Neural-network predictions.

Within ML-DFT-r2SCAN, the SrPdZrS3(001) surface [P2_1/m, No. 11] is found to have an adsorption energy of COOH by r2SCAN of -0.72 eV.